WNi$_4$/Si(110) interface, with segregated Pt
functional: ML-r²SCAN with HSE06 band edges
remark: this method failed a lab check
n-type SBH: 0.7 eV

Pd$_2$As/Si(100) interface
functional: ML-r²SCAN with HSE06 band edges
remark: this method failed a lab check
n-type SBH: 0.6 eV

ZrBi/Si(100) interface, with segregated Ge
functional: ML-r²SCAN with HSE06 band edges
remark: this method failed a lab check
n-type SBH: 0.2 eV

PdIn/AlGaN$_2$(0001) interface
functional: ML-r²SCAN with HSE06 band edges
remark: this method failed a lab check
n-type SBH: 1.7 eV